Estimates for ideal, clean interfaces

estimated r2SCAN+rVV10 gives the titanium digermanide (001)/AlTi4N3 (0001) interface a work of separation (WoS) of 4.8 J/m^2. estimated r2SCAN+rVV10 gives Pnma Ir2Si(001) on P63mc ZnO(10-10) (remark: this method failed a lab check: work of separation) a work of separation (WoS) of 1.7 J/m^2. estimated r2SCAN+rVV10 gives the aluminum (111)/YCuS2 (100) interface (remark: this method failed a lab check: work of separation) a work of separation (WoS) of 0.6 J/m^2. estimated r2SCAN+rVV10 predicts that the Hf2Ge (101)/TmMg (110) interface has a work of separation (WoS) of 2.5 J/m^2. estimated r2SCAN+rVV10 predicts that the Gd2BiO2 (001)/Sb2AsS2 (20-1) interface (remark: this method failed a lab check: work of separation) has a work of separation (WoS) of 2.1 J/m^2. estimated r2SCAN+rVV10 gives the Mn3Ga (001)/Y4C5 (100) interface a work of separation (WoS) of 1.9 J/m^2. estimated r2SCAN+rVV10 predicts that the molybdenum trioxide (100)/Li2AgSb (110) interface has a work of separation (WoS) of 1.2 J/m^2. estimated r2SCAN+rVV10 gives Pm-3m Ti3InN(111) on P6/mmm TaB2(0001) a work of separation (WoS) of 5.8 J/m^2. estimated r2SCAN+rVV10 gives the gadolinium vanadate (100)/Cu2MgSiS4 (010) interface a work of separation (WoS) of 0.7 J/m^2. estimated r2SCAN+rVV10 gives the PdCu3 (100)/cobalt monogermanide (100) interface a work of separation (WoS) of 3 J/m^2. estimated r2SCAN+rVV10 predicts that the Ni3Sn4 (100)/tantalum disilicide (10-11) interface has a work of separation (WoS) of 2.8 J/m^2. estimated r2SCAN+rVV10 predicts that the osmium (10-11)/zinc (0001) interface has a work of separation (WoS) of 3.9 J/m^2.